Neural-network predictions for materials that may not exist

CaMg$_{3}$I$_{8}$O$_{24}$ (P2/c) by ML-HSE06 → estimated band gap 4.81 eV